Surrogate-model predictions

ML-estimated r²SCAN+rVV10 predicts that Fm-3m Ac(100) deposited on P6_3/mmc Ru2B3(10-11) has a work of separation of 3.08 J/m². ML-estimated r²SCAN+rVV10 predicts that P-3m1 Tm2O2S(01-11) deposited on I4_1/a BaWO4(101) has a work of separation of 0.61 J/m². ML-estimated r²SCAN+rVV10 gives Pmmn Ag3Sn(001) on Pm-3m SrTiO3(100) (remark: this method failed a lab check: work of separation) a work of separation of 0.75 J/m². ML-estimated r²SCAN+rVV10 gives R-3c LaCuO3(11-20) deposited on Fd-3m YIr2(110) a work of separation of 4.49 J/m².